Machine-learning estimates for real and hypothetical materials:

With ML-DFT (r2SCAN), we obtain for Zn3ScN3 (P63/mcm, no. 193) a total (electronic + ionic) dielectric constant of 30.9.
With ML-HSE06+SOC, we obtain for the In0.625Al0.375As0.75Sb0.25–AlSb heterointerface, pseudomorphic on GaSb(001) (remark: this method failed a lab check) a conduction band offset Ec(AlSb) − Ec(In0.625Al0.375As0.75Sb0.25) of 0.88 eV.
Calculations on Al(111) on La2SiO5(100) (X1 oxyorthosilicate structure) with ML-r2SCAN+rVV10 with HSE06 band edges yield an n-type Schottky barrier height of 1.89 eV.
With ML-DFT (r2SCAN), we obtain for crystalline Ta3AlC4 on amorphous Al2O3 (remark: a learned potential made the glass; this method failed a lab check) an EWF of 3.79 eV.
Calculations on S on Cu's site in CuSc2InS4 (R3m) with ML-DD-RSH-CAM (remark: further charges may be stable) yield a (+/0) defect level above the top of the valence band of 0.47 eV.
Calculations on ScIr on Ge(110) with ML-DFT (r2SCAN) yield a γ_int of 0.57 J m-2.
Calculations on the Ga0.625In0.375As–Al0.3125In0.6875P heterointerface, pseudomorphic on InAs(110) with ML-HSE06+SOC (remark: this method failed a lab check) yield a conduction band offset Ec(In0.6875Al0.3125P) − Ec(In0.375Ga0.625As) of 0.68 eV.
Calculations on PbAs2O6 (P-31m) with ML-HSE06, on the structure from r2SCAN yield an electronic contribution to the relative permittivity at the HSE06 level of 3.91.